Machine-learning estimates, not calculations

We ran ML-estimated HSE06 on the nearest-neighbour configuration of substitutional I on the O site and the Fe interstitial in m-HfO2 and found that its binding energy (attraction positive) for I_O(-1) + Fe_i(0) → I_O–Fe_i(-1) is 0.81 eV.